Surrogate-model predictions for real and hypothetical materials

Calculations on CsLi₂PSe₄ (I4̄2d) with ML-r2SCAN+rVV10 yield an effective electron mass in the c direction of 0.61 m₀.

Calculations on Cs₂AsP₂ (Fmmm) with ML-r2SCAN+rVV10 yield an effective electron mass in the c direction of 0.51 m₀.

With ML-r²SCAN, we obtain for Sm₄InAsS₉ (Aea2) an effective electron mass in the c direction of 2.09 m₀.

Calculations on C₁₀Na₁₄N₂O₆S₂ (P2₁/c) with ML-r2SCAN+rVV10 yield an effective electron mass in the c direction of 2.9 m₀.

Calculations on K6Cd3FeF14 (I4/mmm) with ML-r2SCAN+U yield an effective electron mass in the c direction of 0.60 m₀.

With ML-r2SCAN+rVV10, we obtain for Ba₆IBr₂N₃ (P1) an effective electron mass in the c direction of 0.72 m₀.

Calculations on Fe₂MoO₅ (Cmcm) with ML-r2SCAN+U yield an effective electron mass in the c direction of 6.7 m₀.

With ML-r2SCAN+rVV10, we obtain for CsI₂F (P4/mmm) an effective electron mass in the c direction of 0.30 m₀.

With ML-r2SCAN+rVV10, we obtain for CsNa₂ScIn₄Br₁₃ (P3̄) an effective electron mass in the c direction of 4.4 m₀.

Calculations on RbLiLa2Te4 (Cmcm) with ML-r2SCAN+rVV10 yield an effective electron mass in the c direction of 1.50 m₀.

With ML-r²SCAN, we obtain for Ba₅Mo₃O₁₅Cl (P6₃cm) an effective electron mass in the c direction of 24.0 m₀.

With ML-r2SCAN+U, we obtain for BaFeMoO₅ (P31m) an effective electron mass in the c direction of 7.6 m₀.